Machine-learning estimates, not calculations

Within ML-predicted r2SCAN+rVV10, a film of cubic NbIr<sub>3</sub>(111) on rhombohedral MgB<sub>9</sub>N(0001) (remark: this method failed a lab check: work of separation) is found to have a work of separation of 5.52 J/m².
Within ML-predicted r2SCAN+rVV10, a film of cubic TiRe(111) on tetragonal barium calcium tungstate (101) (remark: this method failed a lab check: work of separation) is found to have a work of separation of 1.95 J/m².
Within ML-predicted r2SCAN+rVV10, Pnma NiGe(001) on Pm-3m HfIr3(100) is found to have a work of separation of 4.12 J/m².
Within ML-predicted r2SCAN+rVV10, a film of cubic nickel disilicide (111) on cubic Nb<sub>3</sub>Pt(110) is found to have a work of separation of 4.12 J/m².
Within ML-predicted r2SCAN+rVV10, P6/mmm YCu5(10-10) on Fd-3m Si(100) (remark: this method failed a lab check: work of separation) is found to have a work of separation of 3.08 J/m².
Within ML-predicted r2SCAN+rVV10, a film of cubic LaRh<sub>2</sub>(111) on cubic dysprosium dihydride (111) is found to have a work of separation of 1.85 J/m².
a film of cubic copper(100) on tetragonal barium orthostannate (001) was studied in ML-predicted r2SCAN+rVV10 (remark: this method failed a lab check: work of separation), where its work of separation equals 0.75 J/m².
Within ML-predicted r2SCAN+rVV10, NiAl(110) on YAlO3(001) (orthorhombic perovskite structure) (remark: this method failed a lab check: a work of adhesion's change between two substrates) is found to have a work of separation of 1.71 J/m².
Within ML-predicted r2SCAN+rVV10, a film of hexagonal BaAgP(11-20) on monoclinic Sb<sub>2</sub>AsS<sub>2</sub>(20-1) is found to have a work of separation of 0.75 J/m².
a film of orthorhombic Sr<sub>2</sub>SnS<sub>4</sub>(010) on tetragonal barium titanate (110) was studied in ML-predicted r2SCAN+rVV10, where its work of separation equals 1.12 J/m².
Within ML-predicted r2SCAN+rVV10, P63/mmc Ti3SiC2(0001) on P4/nbm BaAl2Te4(100) (remark: this method failed a lab check: work of separation) is found to have a work of separation of 2.19 J/m².
Within ML-predicted r2SCAN+rVV10, a film of cubic HfMo<sub>2</sub>(100) on tetragonal hafnium dihydride (101) is found to have a work of separation of 3.21 J/m².
a film of hexagonal zirconium diboride (11-20) on orthorhombic Sr<sub>2</sub>PdO<sub>3</sub>(001) was studied in ML-predicted r2SCAN+rVV10 (remark: this method failed a lab check: work of separation), where its work of separation equals 1.97 J/m².
a film of orthorhombic dinickel germanide (101) on orthorhombic gallium(100) was studied in ML-predicted r2SCAN+rVV10, where its work of separation equals 2.48 J/m².
Within ML-predicted r2SCAN+rVV10, a film of hexagonal lanthanum(0001) on titanium disilicide (001) [Fddd] is found to have a work of separation of 2.68 J/m².
Within ML-predicted r2SCAN+rVV10, P63/mmc Cr2AlC(0001) on Pm-3m TiTc(111) is found to have a work of separation of 4.8 J/m².
Within ML-predicted r2SCAN+rVV10, a film of tetragonal Nb<sub>3</sub>Si(100) on monoclinic Ni<sub>5</sub>Ge<sub>3</sub>(110) is found to have a work of separation of 3.7 J/m².
Fd-3m LaPt2(110) on P4/mmm FePt(101) was studied in ML-predicted r2SCAN+rVV10, where its work of separation equals 2.93 J/m².
the SnO2-terminated barium stannate (001)–cadmium(0001) interface was studied in ML-predicted r2SCAN+rVV10 (remark: this method failed a lab check: a work of adhesion's change between two substrates), where its work of separation equals 1.03 J/m².
a film of hexagonal nickel nitride (0001) on cubic FeCo(110) was studied in ML-predicted r2SCAN+rVV10, where its work of separation equals 4.49 J/m².
a film of hexagonal Ti<sub>2</sub>AlN(0001) on hexagonal carbon(0001) was studied in ML-predicted r2SCAN+rVV10, where its work of separation equals 2.01 J/m².
P63/mmc PdTe(10-10) on Im-3m V(100) was studied in ML-predicted r2SCAN+rVV10, where its work of separation equals 3.32 J/m².
Within ML-predicted r2SCAN+rVV10, a film of hexagonal cobalt(10-10) on monoclinic Nb<sub>6</sub>C<sub>5</sub>(11-1) is found to have a work of separation of 3.35 J/m².
Within ML-predicted r2SCAN+rVV10, a film of rhombohedral PdCoO<sub>2</sub>(0001) on hexagonal niobium digermanide (10-11) is found to have a work of separation of 4.35 J/m².
a film of cubic TmIn<sub>3</sub>(110) on orthorhombic copper diselenide (101) was studied in ML-predicted r2SCAN+rVV10, where its work of separation equals 1.77 J/m².
Within ML-predicted r2SCAN+rVV10, a film of monoclinic tricalcium tungstate (10-1) on monoclinic barium orthotitanate (001) is found to have a work of separation of 1.34 J/m².
a film of cubic yttrium phosphide (100) on hexagonal nickel antimonide (10-10) was studied in ML-predicted r2SCAN+rVV10, where its work of separation equals 0.82 J/m².
Fddd TiSi2(010) on Pm-3m RuAl(110) was studied in ML-predicted r2SCAN+rVV10, where its work of separation equals 3.85 J/m².
a film of cubic lutetium stannate (110) on orthorhombic scandium aluminate (001) was studied in ML-predicted r2SCAN+rVV10, where its work of separation equals 1.44 J/m².
Within ML-predicted r2SCAN+rVV10, Mg(0001) on HfO2(100) (polar orthorhombic hafnia structure) (remark: this method failed a lab check: a work of adhesion's change between two substrates) is found to have a work of separation of 0.95 J/m².
Within ML-predicted r2SCAN+rVV10, Pm-3m Ti3AlN(110) on P6422 TaSi2(0001) is found to have a work of separation of 4.51 J/m².
a film of cubic lithium(111) on tetragonal Ti<sub>3</sub>Ge(110) was studied in ML-predicted r2SCAN+rVV10, where its work of separation equals 1.74 J/m².